Estimates for ideal, clean interfaces

ML-predicted r2SCAN+rVV10 run on Cu(111) on CoSi2(110) (fluorite structure) (remark: this method has passed no lab check, and failed one on pairs that react) finished: work of separation = 3.18 J/m²
ML-predicted r2SCAN+rVV10 run on hexagonal Re(10-11)/NaCl-type KH(100) (remark: this method failed a lab check: work of separation) finished: work of separation = 1 J/m²
ML-predicted r2SCAN+rVV10 run on P63/mmc Cr2AlC(0001) on P21/c MoO2(10-1) finished: work of separation = 3.63 J/m²
ML-predicted r2SCAN+rVV10 run on tetragonal Nb₅Se₄(110)/monoclinic ScNbO₄(010) (remark: this method failed a lab check: work of separation) finished: work of separation = 0.93 J/m²
ML-predicted r2SCAN+rVV10 run on cubic ZnSe(110)/orthorhombic Sc₂Te₃(001) finished: work of separation = 0.88 J/m²
ML-predicted r2SCAN+rVV10 run on tetragonal Zr₃Te(101)/tetragonal MnPd(110) finished: work of separation = 2.85 J/m²
ML-predicted r2SCAN+rVV10 run on orthorhombic NiGe(101)/CrB-type NiB(111) finished: work of separation = 2.99 J/m²
ML-predicted r2SCAN+rVV10 run on P3121 BeF2(10-11) on P213 FeSi(100) finished: work of separation = 0.82 J/m²
ML-predicted r2SCAN+rVV10 run on CuPd(110) on TaN-ended TaN(11−21) (ε-TaN structure) (remark: this method has passed no lab check, and failed one on pairs that react) finished: work of separation = 3.1 J/m²
ML-predicted r2SCAN+rVV10 run on hexagonal MnSb(10-10)/cubic Mo₃Ga(110) finished: work of separation = 3.46 J/m²
ML-predicted r2SCAN+rVV10 run on CoAl(110) on Ni₂B(112) (remark: this method has passed no lab check, and failed one on pairs that react) finished: work of separation = 3.97 J/m²
ML-predicted r2SCAN+rVV10 run on tetragonal Zr₃Si(100)/cubic ScB₁₂(100) finished: work of separation = 4.78 J/m²
ML-predicted r2SCAN+rVV10 run on Td-TaIrTe₄(001)/bct In(101) finished: work of separation = 0.49 J/m²
ML-predicted r2SCAN+rVV10 run on hexagonal Hf(10-10)/tetragonal SnO₂(110) (remark: this method failed a lab check: work of separation) finished: work of separation = 3.68 J/m²
ML-predicted r2SCAN+rVV10 run on rhombohedral MoB₂(10-14)/CsCl-type HoMg(100) finished: work of separation = 3.25 J/m²
ML-predicted r2SCAN+rVV10 run on Pt(001) on rutile-structured SiO₂(100) (remark: this method failed a lab check: a work of adhesion's change between two substrates) finished: work of separation = 0.37 J/m²
ML-predicted r2SCAN+rVV10 run on hexagonal Zr(0001)/tetragonal Sr₂Nb₅O₉(001) finished: work of separation = 2.67 J/m²
ML-predicted r2SCAN+rVV10 run on Ni(111) on W2C(101) (ζ-Fe2N structure) (remark: this method has passed no lab check, and failed one on pairs that react) finished: work of separation = 4.28 J/m²
ML-predicted r2SCAN+rVV10 run on orthorhombic YSi(010)/cubic Si(100) (remark: this method failed a lab check: work of separation) finished: work of separation = 1.91 J/m²
ML-predicted r2SCAN+rVV10 run on cubic Mg₂Sn(110)/cubic Li₂AgSb(100) finished: work of separation = 1.04 J/m²
ML-predicted r2SCAN+rVV10 run on I-42m Cu2ZnSiTe4(001) on F-43m ZnTe(100) finished: work of separation = 0.81 J/m²
ML-predicted r2SCAN+rVV10 run on Fm-3m TbAs(100) on Ima2 Ba2In2O5(100) (remark: this method failed a lab check: work of separation) finished: work of separation = 2.24 J/m²
ML-predicted r2SCAN+rVV10 run on P-3m1 La2O2Se(01-11) on P42/mnm GeO2(110) finished: work of separation = 0.86 J/m²
ML-predicted r2SCAN+rVV10 run on Pm-3m TmIn3(100) on Pm-3m YPt3(100) finished: work of separation = 3.82 J/m²